Estimated by a model fitted to DFT

1. Co(110) (Fm-3m) on top of GeO₂(01-11) (P3₁21): surrogate r²SCAN+rVV10 (remark: this method failed a lab check: work of separation) W_sep 1.9 J m⁻²
2. SrSn(001) (Cmcm) on top of SrCaSi(101) (Pnma): surrogate r²SCAN+rVV10 (remark: this method failed a lab check: work of separation) W_sep 1.49 J m⁻²
3. NiAl(110) (Pm-3m) on top of Ti₂GaN(0001) (P6₃/mmc): surrogate r²SCAN+rVV10 W_sep 4.4 J m⁻²
4. I4/m Nb5Te4(100) on Pnma GeS(001): surrogate r²SCAN+rVV10 (remark: this method failed a lab check: work of separation) W_sep 0.77 J m⁻²
5. Mo₅Ge₃(100) (I4/mcm) on top of Au(111) (Fm-3m): surrogate r²SCAN+rVV10 W_sep 2.33 J m⁻²
6. Hf₅Ge₃(10-10) (P6₃/mcm) on top of AgI(110) (F-43m): surrogate r²SCAN+rVV10 (remark: this method failed a lab check: work of separation) W_sep 1.76 J m⁻²
7. ZrGe(001) (Pnma) on top of SiSe₂(010) (Ibam): surrogate r²SCAN+rVV10 (remark: this method failed a lab check: work of separation) W_sep 0.52 J m⁻²
8. Im-3m Ta(100) on P42/mnm Bi2MgO6(100): surrogate r²SCAN+rVV10 (remark: this method failed a lab check: work of separation) W_sep 6.18 J m⁻²
9. P63/mmc Re(10-11) on Pnma MoO3(100): surrogate r²SCAN+rVV10 (remark: this method failed a lab check: work of separation) W_sep 2.09 J m⁻²
10. Cmcm ZrSi2(021) on P-3m1 Mg3Sb2(10-11): surrogate r²SCAN+rVV10 (remark: this method failed a lab check: work of separation) W_sep 0.78 J m⁻²
11. NdPt₂(111) (Fd-3m) on top of BaPd(010) (Cmcm): surrogate r²SCAN+rVV10 W_sep 1.81 J m⁻²
12. I4/mcm Ir3Si(101) on Im-3m Mo(100): surrogate r²SCAN+rVV10 W_sep 5.23 J m⁻²